Estimated by a model fitted to DFT

film of BaNbO3 (100) on Ti3AlN (100)
functional: estimated r2SCAN+rVV10
work of separation per unit area: 3.8 J/m^2

film of CuPd (110) on ζ-Fe2N-type Mo2C (101)
functional: estimated r2SCAN+rVV10
remark: this method has passed no lab check, and failed one on pairs that react
interface separation energy: 3.5 J/m^2

film of hexagonal Co (10-10) on Hf3AlN (001)
functional: estimated r2SCAN+rVV10
work of separation per unit area: 4.1 J/m^2

film of PtSn (10-10) on La2O2Te (101)
functional: estimated r2SCAN+rVV10
remark: this method failed a lab check: work of separation
work of separation per unit area: 0.8 J/m^2